Estimates, from a fitted model

Columns: ML-estimated enthalpy of formation ΔH_f [eV atom⁻¹]; ML-estimated bulk modulus [GPa]
Cs4CdI6 (R-3c), -1.54, 10.1
Br$_{3}$CoH$_{12}$O$_{6}$, -0.96, 20.6
Pt$_{8}$Te$_{4}$Ti$_{15}$, -0.85, 154
CaFFeO$_{4}$Si, -2.93, 118
Ba$_{10}$Bi$_{10}$Cu$_{5}$O$_{29}$, -1.89, 65
Br$_{6}$Rb$_{2}$Si, -1.47, 13.0
BiS$_{0.57}$Se$_{0.43}$I, -0.38, 23.6
Rb2ScNaBr6, -2.03, 17.0
Pt$_{4}$W$_{3}$, -0.26, 312
SnZn$_{2}$, -0.01, 57
GaHo$_{3}$P$_{4}$, -1.37, 89
MgSi, -0.10, 61
CrAu3, -0.03, 135
Na6Ta3BrO13, -2.39, 65
Rb$_{8}$Se$_{6}$Si, -1.27, 17.2
V0.98Sb0.02S1.043 (Pnma), -1.15, 113